A fitted model's guesses for possibly hypothetical materials (not first-principles results).

With ML-r2SCAN meta-GGA, we obtain for AlTi3 (space group R-3m, no. 166) a lowest plasma frequency of 1.62 eV.